ML-r²SCAN+rVV10 with HSE06 band edges predicts that a LiF (100)/LiAlGe (110) heterostructure has a hole barrier from the film into the substrate of -6.80 eV.
ML-r²SCAN+rVV10 with HSE06 band edges gives P4/n SrBr2(100) on P63mc ZnO(11-20) a hole barrier from the film into the substrate of -0.03 eV.
ML-r²SCAN+rVV10 with HSE06 band edges gives a SiS2 (010)/RbO (001) heterostructure a hole barrier from the film into the substrate of -2.72 eV.
ML-r²SCAN+rVV10 with HSE06 band edges gives a SrZnO2 (101)/Ag2BaS2 (0001) heterostructure a hole barrier from the film into the substrate of -0.72 eV.
ML-r²SCAN+rVV10 with HSE06 band edges predicts that a Na3AgO2 (001)/GeSb2Te4 (0001) heterostructure has a hole barrier from the film into the substrate of -0.05 eV.
ML-r²SCAN+rVV10 with HSE06 band edges gives a RuSi (100)/KSmS2 (10-14) heterostructure (remark: 4f levels left out) a hole barrier from the film into the substrate of 1.57 eV.
ML-r²SCAN+rVV10 with HSE06 band edges gives a BiFeO3 (11-20)/TiS3 (10-1) heterostructure, lattice match 2 a hole barrier from the film into the substrate of -1.72 eV.
ML-r²SCAN+rVV10 with HSE06 band edges predicts that a cubic HfO2 (111)/Cu2GeS3 (010) heterostructure has a hole barrier from the film into the substrate of -2.89 eV.
ML-r²SCAN+rVV10 with HSE06 band edges predicts that a SrBi2O4 (100)/PbSe (100) heterostructure has a hole barrier from the film into the substrate of -1.56 eV.
ML-r²SCAN+rVV10 with HSE06 band edges predicts that Pnnm FeSe2(101) on I-4 Cu2ZnSnS4(100) has a hole barrier from the film into the substrate of 0.14 eV.
ML-r²SCAN+rVV10 with HSE06 band edges gives R-3c Al2O3(01-12) on P63/mmc WS2(0001) a hole barrier from the film into the substrate of -2.62 eV.
ML-r²SCAN+rVV10 with HSE06 band edges predicts that a CrSBr (001)/ErNiSb (110) heterostructure (remark: 4f levels left out) has a hole barrier from the film into the substrate of -1.38 eV.
ML-r²SCAN+rVV10 with HSE06 band edges gives a ZnGa2O4 (111)/RuSb2 (010) heterostructure, lattice match 2 a hole barrier from the film into the substrate of -2.62 eV.
ML-r²SCAN+rVV10 with HSE06 band edges gives a Rb2CaH4 (001)/WSe2 (0001) heterostructure a hole barrier from the film into the substrate of -0.03 eV.
ML-r²SCAN+rVV10 with HSE06 band edges gives Fm-3m CdO(100) on I-4 ZnIn2Se4(001), fit 2 a hole barrier from the film into the substrate of -0.76 eV.
ML-r²SCAN+rVV10 with HSE06 band edges predicts that a Cu2SnS3 (010)/TlCl (110) heterostructure, lattice match 2 has a hole barrier from the film into the substrate of 1.39 eV.